Estimated by a model fitted to DFT

Task: estimate the ML-predicted DFT (r2SCAN) result for Cr_i migration in cuprite Cu2O (space group Pn-3m) (1+ charge state).
Answer: migration barrier 0.34 eV